Values estimated by a neural network for known or invented materials (not calculations).

| crystal | symmetry | case | method | remark | result |
|---|---|---|---|---|---|
| SnAu2K2S4 | No. 2 | H_i, at the defect's most favorable μ limit | ML-r2SCAN+rVV10 with HSE06 band edges | further charges may be stable | formation energy ΔEf with the Fermi level at the center of the bandgap 1.39 eV |
| Sc5AgTe8 | No. 1 | Sb_Te | an ML model of the study of a defect (r2SCAN, against HSE06's band edges, with one trapped carrier's self-interaction removed) | further charges may be stable | defect formation energy at mid-gap under the most favorable growth conditions 1.00 eV |
| TiO2 | P21/c | Co on Ti's site, in the growth that favours it most | ML-r2SCAN with HSE06 band edges | further charges may be stable | formation energy ΔEf with the Fermi level at the center of the bandgap 1.34 eV |
| HfBa2O4 | No. 139 | B_O, at the defect's most favorable μ limit | ML-r2SCAN with HSE06 band edges | further charges may be stable | formation energy ΔEf with the Fermi level at the center of the bandgap 2.71 eV |
| BaAg2SnSe4 | I222 | Br on Se's site, in the growth that favours it most | ML-r2SCAN+rVV10 with HSE06 band edges | further charges may be stable | formation energy ΔEf with the Fermi level at the center of the bandgap 1.38 eV |
| ZrI2 | No. 11 | Te_I, at the defect's most favorable μ limit | ML-r2SCAN+rVV10 with HSE06 band edges | further charges may be stable | formation energy ΔEf with the Fermi level at the center of the bandgap 0.40 eV |
| BiYTe3 | No. 11 | P_Te, at the defect's most favorable μ limit | ML-r2SCAN+rVV10 with HSE06 band edges | further charges may be stable | formation energy ΔEf with the Fermi level at the center of the bandgap 0.61 eV |
| Zn2SiO4 | Pbca | P on Si's site | an ML model of the study of a defect (r2SCAN, against HSE06's band edges) | further charges may be stable | defect formation energy at mid-gap under the most favorable growth conditions -1.04 eV |
| Cu2LiSbS4 | No. 82 | Mg_Cu, at the defect's most favorable μ limit | ML-r2SCAN with HSE06 band edges | further charges may be stable | formation energy ΔEf with the Fermi level at the center of the bandgap 0.58 eV |
| Zn3Ga2Se6O18 | No. 14 | Zn_Se, at the defect's most favorable μ limit | ML-r2SCAN with HSE06 band edges | further charges may be stable | formation energy ΔEf with the Fermi level at the center of the bandgap 2.36 eV |
| Ga3In3Sc2S12 | No. 6 | Ge_Sc, at the defect's most favorable μ limit | ML-r2SCAN+rVV10 with HSE06 band edges | further charges may be stable | formation energy ΔEf with the Fermi level at the center of the bandgap 0.65 eV |
| NbScCa2O6 | No. 7 | Hf_Sc, at the defect's most favorable μ limit | ML-r2SCAN with HSE06 band edges | further charges may be stable | formation energy ΔEf with the Fermi level at the center of the bandgap -1.58 eV |
| Sc2La2SrO7 | No. 139 | Fe_La, at the defect's most favorable μ limit | ML-r2SCAN with HSE06 band edges | further charges may be stable | formation energy ΔEf with the Fermi level at the center of the bandgap 1.54 eV |
| ZnCdGe2P4 | No. 82 | C_Ge | an ML model of the study of a defect (r2SCAN, against HSE06's band edges) | further charges may be stable | defect formation energy at mid-gap under the most favorable growth conditions 2.14 eV |
| AlMg2AgTe4 | No. 121 | Cl_i | an ML model of the study of a defect (r2SCAN+rVV10, against HSE06's band edges) | further charges may be stable | defect formation energy at mid-gap under the most favorable growth conditions 1.75 eV |
| CuHfSnO5 | P1 | interstitial H | an ML model of the study of a defect (r2SCAN, against HSE06's band edges) | further charges may be stable | defect formation energy at mid-gap under the most favorable growth conditions 0.23 eV |